Output of a DFT surrogate (not first-principles results)

1. kesterite Ag<sub>2</sub>ZnSiSe<sub>4</sub>, bromine on the selenium site (Br<sub>Se</sub>), at the allowed chemical potentials that minimize its formation energy: ML-r2SCAN with HSE06 band edges (remark: further charges may be stable) defect formation energy E^f for a mid-gap Fermi level 0.9 eV
2. NaBrO4·H2O [C2/c], Na vacancy, in the growth that favours it most: ML-r2SCAN with HSE06 band edges (remark: further charges may be stable) defect formation energy E^f for a mid-gap Fermi level 1.1 eV
3. Na3LiHf2S6 [C2/m], Sb on Hf's site: an ML model of the study of a defect (r2SCAN, against HSE06's band edges, with one trapped carrier's self-interaction removed) (remark: further charges may be stable) defect formation energy E<sub>f</sub> (E<sub>F</sub> at midgap, most favorable chemical potentials) 0.4 eV
4. RbAg<sub>3</sub>S<sub>2</sub> [C2/m], gold interstitial (Au<sub>i</sub>): an ML model of the study of a defect (r2SCAN, against HSE06's band edges) (remark: further charges may be stable) defect formation energy E<sub>f</sub> (E<sub>F</sub> at midgap, most favorable chemical potentials) 1.2 eV
5. La4Ti3O12 [P1], O vacancy, in the growth that favours it most: ML-r2SCAN with HSE06 band edges (remark: further charges may be stable) defect formation energy E^f for a mid-gap Fermi level -2.5 eV
6. GeSiS<sub>3</sub> [P2<sub>1</sub>/c], aluminum on the germanium site (Al<sub>Ge</sub>), at the allowed chemical potentials that minimize its formation energy: ML-r2SCAN+rVV10 with HSE06 band edges (remark: further charges may be stable) defect formation energy E^f for a mid-gap Fermi level 1.6 eV
7. MgZnO<sub>2</sub> [I-42d], manganese on the magnesium site (Mn<sub>Mg</sub>), at the allowed chemical potentials that minimize its formation energy: ML-r2SCAN+rVV10 with HSE06 band edges (remark: further charges may be stable) defect formation energy E^f for a mid-gap Fermi level -0.2 eV
8. Sb<sub>16</sub>Te<sub>21</sub>S<sub>3</sub> [P-1], manganese on the antimony site (Mn<sub>Sb</sub>): an ML model of the study of a defect (r2SCAN+rVV10, against HSE06's band edges) (remark: further charges may be stable) defect formation energy E<sub>f</sub> (E<sub>F</sub> at midgap, most favorable chemical potentials) 0.2 eV
9. wolframite-type ZnWO<sub>4</sub>, aluminum on the zinc site (Al<sub>Zn</sub>), at the allowed chemical potentials that minimize its formation energy: ML-r2SCAN with HSE06 band edges (remark: further charges may be stable) defect formation energy E^f for a mid-gap Fermi level -0.8 eV
10. chalcopyrite MgGeSb<sub>2</sub>, vanadium on the germanium site: an ML model of the study of a defect (r2SCAN+rVV10, against HSE06's band edges) (remark: further charges may be stable) defect formation energy E<sub>f</sub> (E<sub>F</sub> at midgap, most favorable chemical potentials) 1.4 eV
11. As<sub>2</sub>O<sub>3</sub> [P2<sub>1</sub>], selenium on the arsenic site (Se<sub>As</sub>): an ML model of the study of a defect (r2SCAN+rVV10, against HSE06's band edges) (remark: further charges may be stable) defect formation energy E<sub>f</sub> (E<sub>F</sub> at midgap, most favorable chemical potentials) 1.8 eV
12. Ag<sub>2</sub>ZnSiTe<sub>4</sub> [I-4], vanadium on the silver site, at the allowed chemical potentials that minimize its formation energy: ML-r2SCAN+rVV10 with HSE06 band edges (remark: further charges may be stable) defect formation energy E^f for a mid-gap Fermi level 1.7 eV
13. Pb3ZrTi2O9 [Cm], Br on O's site, in the growth that favours it most: ML-r2SCAN with HSE06 band edges (remark: further charges may be stable) defect formation energy E^f for a mid-gap Fermi level 1.8 eV
14. Ga<sub>2</sub>GeAs<sub>2</sub> [R3m], nickel interstitial (Ni<sub>i</sub>): an ML model of the study of a defect (r2SCAN, against HSE06's band edges, with one trapped carrier's self-interaction removed) (remark: further charges may be stable) defect formation energy E<sub>f</sub> (E<sub>F</sub> at midgap, most favorable chemical potentials) 1.7 eV
15. SrCaSe2 [P4/nmm], Li on Sr's site, in the growth that favours it most: ML-r2SCAN+rVV10 with HSE06 band edges (remark: further charges may be stable) defect formation energy E^f for a mid-gap Fermi level 0.2 eV
16. Sr<sub>3</sub>Mg<sub>6</sub>Zn<sub>2</sub>O<sub>11</sub> [P4/mbm], magnesium on the strontium site (Mg<sub>Sr</sub>), at the allowed chemical potentials that minimize its formation energy: ML-r2SCAN with HSE06 band edges (remark: further charges may be stable) defect formation energy E^f for a mid-gap Fermi level 1.4 eV